According to ML-r2SCAN+rVV10 with HSE06 band edges, AlGa3N4(010) (Cm) [wurtzite (11-20)] on top of Sr3BiN(110) (Pm-3m) has a VBO (AlGa3N4 − Sr3BiN) of -2.84 eV.
According to ML-r2SCAN+rVV10 with HSE06 band edges, BaSi2O5(100) (Pnma) on top of In6S7(001) (P21/m) has a VBO (BaSi2O5 − In6S7) of -1.79 eV.
At the ML-r2SCAN+rVV10 with HSE06 band edges level, Xe(100) (Fm-3m) on top of Ba3P4(110) (Fdd2) shows a VBO (Xe − Ba3P4) of -4.78 eV.
At the ML-r2SCAN+rVV10 with HSE06 band edges level, Bi2S3(100) (Pnma) on top of MgGeAs2(110) (I-42d), coincidence cell 2 shows a VBO (Bi2S3 − MgGeAs2) of -1.36 eV.
At the ML-r2SCAN+rVV10 with HSE06 band edges level, P21/m ZrS3(001) on I-42d AgTiS2(101) shows a VBO (ZrS3 − AgTiS2) of -0.96 eV.
According to ML-r2SCAN+rVV10 with HSE06 band edges, GaSb(110) (F-43m) on top of GaN(111)A (F-43m), coincidence cell 2 has a VBO (GaSb − GaN) of 2.11 eV.
According to ML-r2SCAN+rVV10 with HSE06 band edges, YInO3(10-10) (P63cm) on top of BaF2(111) (Fm-3m) has a VBO (YInO3 − BaF2) of 2.98 eV.
At the ML-r2SCAN+rVV10 with HSE06 band edges level, LaAlO3(11-20) (R-3c) on top of FeSe2(101) (Pnnm) shows a VBO (LaAlO3 − FeSe2) of -2.56 eV.
According to ML-r2SCAN+rVV10 with HSE06 band edges, BeO(11-20) (P63mc) on top of Si(100) (Fd-3m), coincidence cell 4 has a VBO (BeO − Si) of -4.84 eV.
According to ML-r2SCAN+rVV10 with HSE06 band edges, F-43m ZnTe(100) on P4/nmm BaHfN2(001), fit 2 has a VBO (ZnTe − BaHfN2) of -0.04 eV.
At the ML-r2SCAN+rVV10 with HSE06 band edges level, R3m GeTe(11-20) on P63/mmc InSe(0001), fit 2 shows a VBO (GeTe − InSe) of 0.96 eV.
At the ML-r2SCAN+rVV10 with HSE06 band edges level, MgF2(100) (P42/mnm) on top of ZrO2(001) (P42/nmc) shows a VBO (MgF2 − ZrO2) of -2.37 eV.
At the ML-r2SCAN+rVV10 with HSE06 band edges level, Cmcm BaZnOS(001) on Pnma YF3(010) shows a VBO (BaZnOS − YF3) of 5.61 eV.
According to ML-r2SCAN+rVV10 with HSE06 band edges, Al6Ge5(11-20) (R-3c) on top of GaN(110) (F-43m) has a VBO (Al6Ge5 − GaN) of 2.20 eV.
At the ML-r2SCAN+rVV10 with HSE06 band edges level, Bi2OS2(001) (P4/nmm) on top of BaAgP(0001) (P63/mmc) shows a VBO (Bi2OS2 − BaAgP) of -1.62 eV.
According to ML-r2SCAN+rVV10 with HSE06 band edges, Pbca HfO2(010) on P63/mmc ScAl3C3(0001) has a VBO (HfO2 − ScAl3C3) of -5.05 eV.